Estimated by a model fitted to DFT

The Ga_Al-Mo_Al complex in α-Al2O3 was studied in ML-HSE06, where its complex binding energy for total charge -1 equals 0.1 eV.
As at a site normally held by O and Ca substituting for Hf on neighbouring sites in monoclinic HfO2 was studied in estimated HSE06 (remark: shallow levels aren't counted), where its transition level for 0/-1 relative to the VBM equals 2.74 eV.
Within ML-HSE06, the nearest-neighbour pair of the Ag-on-Si substitution and Pt on the Si sublattice in diamond cubic Si [Fd-3m] (remark: shallow levels aren't counted) is found to have a position of the 0/-1 level above the VBM of 0.62 eV.
Within ML-estimated HSE06, a single Sn atom replacing Ga and interstitial Cr side by side in wurtzite GaN [P63mc] (remark: shallow levels aren't counted) is found to have a ε(+1/0) above the valence band maximum of 3.19 eV.
Within ML-predicted HSE06, an Al atom occupying a Si site next to F on the C site in 4H-SiC (remark: shallow levels aren't counted) is found to have a transition level above valence band (+2/0) of 1.56 eV.
Y at a site normally held by Hf and the Se_O substitutional defect on neighbouring sites in HfZrO4 [Pc] (an ordered alloy) was studied in ML-HSE06, where its binding energy (positive if they attract) (Se_O(+6) + Y_Hf(-1) → Se_O–Y_Hf(+5)) equals 1.23 eV.
Ge substituting for In next to a single S atom replacing As in In0.5Ga0.5As, with In and Ga in alternate (001) planes (the real alloy is mostly random) was studied in estimated HSE06, where its reaction energy gain for Ge_In(+1) + S_As(+1) → Ge_In–S_As(+2) equals -0.56 eV.
Hf migration by the interstitial mechanism in Ga2O3 [C2/m] (β-phase, charge +2) was studied in estimated r2SCAN, where its rate-limiting migration barrier equals 1.83 eV.